None of the values below was calculated or measured; each is a machine-learned estimate of what the named method would yield. Some random noise has been added.

The ML-predicted r2SCAN+rVV10 data give the work of adhesion (energy per area to part the interface into relaxed surfaces, leaving the impurity where the energy is lower) for the Tl(0001)/rutile-type MgF2(101) stack with H at a dose of 7.9e14 cm^-2 between the layers (remark: this method failed a lab check: a work of adhesion's change between two substrates) as 0.2 J/m2.
In the ML-predicted HSE06 description of P occupying one S site with Se occupying one S site as its nearest neighbour in bulk 2H-MoS2, the pair stabilization energy (energy saved by combining two neutral defects into a neutral complex) is 0.6 eV.
ML-predicted HSE06 binding energy (separated minus paired, all defects neutral) for a complex of O on the Si sublattice and an extra C atom between lattice sites at nearest-neighbour separation in SiGe, ordered as zinc blende (the real alloy is random): about 2.7 eV.
Checked the ML-predicted HSE06 binding energy (cost of moving the two defects far apart, all species neutral) for the Co_i defect immediately neighbouring an extra vanadium atom between lattice sites in SnO (P4/nmm) and got 1.4 eV.
As for Cr(110) on rock salt-type TaN(001) with an amount of S equivalent to 0.80 ML between them (remark: this method has passed no lab check, and failed one on pairs that react), the relaxed separation work (lower of the values for leaving the impurity on the film or on the substrate) with ML-predicted r2SCAN+rVV10 comes out at 0.8 J/m2.
Checked the ML-predicted HSE06 binding energy (cost of moving the two defects far apart, all species neutral) for the nearest-neighbour pair of the Hf_W substitutional defect and Ba at a site normally held by W in WSe2 (P63/mmc) and got about 0.46 eV.
In ML-predicted HSE06, the interstitial binding energy (relative to the existing neutral cluster and a distant neutral interstitial, positive if bound) associated with the Pt interstitial attached to a single Mg2V defect in silicon is about 2.55 eV.
For a system consisting of the 1NN complex of Ti at an interstitial site with Al substituting for Ge in Ge (remark: all defects neutral), the ML-predicted HSE06 defect-defect binding energy is about 1.5 eV.
Applied to the S-on-Mo substitution in the first coordination shell of an adsorbed Au atom in monolayer MoTe2, ML-predicted HSE06 gives the binding energy (separated minus paired, all defects neutral) as 1.70 eV.
